Machine-learning estimates, not calculations

The phosphorus-arsenic pair (PIn–AsIn) in zinc blende InP (F-43m) was studied in estimated HSE06 (remark: shallow levels aren't counted), where its trap level Et − Ev (2+/3+) equals 0.14 eV. The potassium-boron pair (KC–BSi) in 4H-CSi was studied in ML-predicted HSE06, where its Eb (neutral defects, isolated defects minus complex) equals 3.7 eV. Within estimated HSE06, the tin-selenium pair (SnSi–SeN) in beta-N4Si3 is found to have an Eb (Fermi energy at the valence band edge, isolated defects minus complex) of -0.12 eV. Within ML-HSE06, the silicon-gallium pair (SiB–GaB) in c-BN (remark: shallow levels aren't counted) is found to have a trap level Et − Ev (0/+) of 4.98 eV.